CdZr(VO₄)₂ (I-4m2, no. 119) / ML-r²SCAN+rVV10 / ΔEf -2.7 eV/atom
CuAlPo2 (I-42d) / ML-r²SCAN and r²SCAN+rVV10 / clamped-ion dielectric permittivity ε(∞) 13
tritin tetranitride (Fd-3m, no. 227), S incorporated on the N sublattice / ML-HSE06 (remark: further charges may be stable) / (0/+1) CTL above the VBM 1.7 eV
Ta₄Ag₃Pb₈S₂BrO₆ (P4mm, no. 99) / ML-r2SCAN / estimated bandgap energy 0.0 eV
FeSn₂Po (I4/mmm, no. 139) / ML-r2SCAN / bulk modulus B 45 GPa
Ge₇Sn channel with an a-GaTaO₄ dielectric / ML-r²SCAN with hybrid band edges (remark: a learned potential made the glass; this method failed a lab check) / conduction band step from the semiconductor to the insulator 2.2 eV
BeGa₂SiN₄ (Pc, no. 7), (010) surface plane, from the bulk band edges / ML-r2SCAN / ionization energy 6.2 eV
InCr₅S₈ (C2/m, no. 12), (001) surface plane / ML-r²SCAN+rVV10 / ionization energy 5.2 eV
HfPbO4 (P2/m), Fe on Hf's site / ML-HSE06 (remark: further charges may be stable) / (0/+1) CTL above the VBM 0.5 eV
RbSmO₂(10-14)/Lu₂O₃(100) heterostructure / ML-r²SCAN+rVV10 with HSE06 band edges (remark: 4f levels left out) / valence band step from the substrate to the film 0.6 eV
Mg₂CdF₆ (Pbcn, no. 60), (111) surface plane, from the bulk band edges / ML-HSE06 / ionization energy 10.2 eV
CHCoN₇ (P2₁2₁2₁, no. 19) / ML-HSE06 / estimated bandgap energy 3.4 eV
Pb₀.₅Ca₀.₅HfO₃/BaGe₀.₅Sn₀.₅O₃ heterojunction (substrate: SrTiO₃(001)) / an ML model of a dielectric-dependent hybrid with spin–orbit coupling (remark: this method failed a lab check) / conduction band step from the first layer to the second layer -3.4 eV
V(110) contact to ML MoS₂ / ML-r²SCAN+rVV10 with HSE06 band edges (remark: this method failed a lab check) / n-type barrier height 0.9 eV
LuNiSn₂ (Pnma, no. 62), (102) surface plane / ML-RPBE / electron work function 3.9 eV
interface between Pd and Si(111) / ML-r2SCAN / specific interface energy γi -4.2 J/m^2
Li₂V₄O₁₁ (P-1, no. 2) / ML-r2SCAN / electron effective mass m* 3 m_0
ZnGa₂O₄(110)/MnTiO₃(01-12) heterostructure / ML-r²SCAN+rVV10 with HSE06 band edges / valence band step from the substrate to the film -1.8 eV
Rb₃GdSc₂O₆ (C2/m, no. 12), neutral Sc vacancy, Sc-rich chemical potentials / ML-r2SCAN / E_form 13.0 eV
glassy Sn₂₇Sr₁₆Si₁₉Te₃₈ (at.%) / ML-r²SCAN+rVV10 (remark: a learned potential made the glass) / density 5.0 g cm⁻³
Ba₆Pt₂Se (R3, no. 146), (21-31) surface plane / ML-r2SCAN / surface energy 0.4 J/m^2
Cs₂Tl₃NpO₆ (C2/m, no. 12) / ML-HSE06 / clamped-ion dielectric permittivity ε(∞) 4.5
Na2PbIn2O6 (C2/m), In and Na on each other's sites, charge: 0 / ML-r2SCAN / formation energy of a pair of neighbouring anti-site defects 1.6 eV
Ag(100)/YPt₃(111) interface / ML-r²SCAN+rVV10 (remark: this method failed a lab check) / ideal work of separation 2.7 J/m^2